Crystal  Space group  Functional  Estimated Eg (direct) [eV]
monoclinic ThPb2O4  #15  ML-HSE06  3.5
PdSeBr2  Amm2  ML-r²SCAN+rVV10  0.8
Bi3S2AsO12  P1  ML-r2SCAN  4.0
triclinic Zn3Sb2As4  #2  ML-r²SCAN+rVV10  0.6
trigonal TlIn6Al8IrO24  #164  ML-HSE06  1.8
SbAs7H8Pd8O40  Cmc21  ML-HSE06  2.4
Bi2O(MoO3)(MoO4)  C2/c  ML-HSE06+D3  1.4
monoclinic C6H20Br2N4O4As  #15  ML-r²SCAN+rVV10  3.9